compound; space group; system; method; remark; result
Ti0.34B0.32Co0.25Si0.09 glass; -; -; ML-r2SCAN; a learned potential made the glass; ρ 5.7 g/cc
Ba2Cu(PO4)2; C2/m; (100) surface, from the bulk band edges; ML-HSE06; -; valence band maximum below the vacuum level 7.4 eV
Ag2InAlTe4; I-4; Mg on In's site; ML-r2SCAN+rVV10 with HSE06 band edges; further charges may be stable; acceptor ionization energy (0/-1) 0.0 eV
In(101) coating on KCl(001); -; -; ML-r2SCAN+rVV10; this method failed a lab check; interface separation energy 0.3 J/m2